Machine-learning estimates, not calculations

{"formula": "monoclinic HfO2", "sg": "P21/c", "case": "Nb at a Hf site paired with a Te atom occupying an O site", "xc": "estimated HSE06", "complex binding energy, Nb_Hf(+1) + Te_O(+2) → Nb_Hf–Te_O(+3) [eV]": 0.01}
{"formula": "baddeleyite (ZrO2)", "case": "one Ba atom in place of a host Zr atom in the first coordination shell of Hf at a site normally held by Zr", "xc": "ML-HSE06", "fixed-charge binding energy (q = +2) [eV]": -0.06}
{"formula": "ZnO", "sg": "P63mc", "case": "interstitial As diffusion, wurtzite, charge +5", "xc": "surrogate r2SCAN", "migration enthalpy [eV]": 1.96}
{"formula": "α-quartz SiO2", "case": "Al on Si's site next to Y on Si's site", "xc": "surrogate HSE06", "binding energy of the complex formed via Al_Si(+1) + Y_Si(+1) → Al_Si–Y_Si(+2) [eV]": 1.41}
{"formula": "bulk 2H-WS2", "case": "first-neighbour pair formed by a vacancy on the S sublattice and Li at a site normally held by W", "xc": "estimated HSE06", "complex binding energy, Li_W(-3) + v_S(0) → Li_W–v_S(-3) [eV]": 0.62}
{"formula": "fluorite CeO2", "case": "N occupying one O site adjacent to N substituting for O", "xc": "ML-HSE06", "binding energy of the pair in charge state +8 [eV]": 0.04}
{"formula": "hexagonal GaN", "case": "vacancy on the N sublattice directly beside the F_N substitutional defect", "xc": "ML-predicted HSE06", "binding energy (positive if they attract) (Fermi level at the conduction band's bottom) [eV]": 0.88}
{"formula": "AlAs", "case": "Ga atom at an interstitial site [-1], zinc-blende", "xc": "ML-r2SCAN", "migration barrier [eV]": 1.08}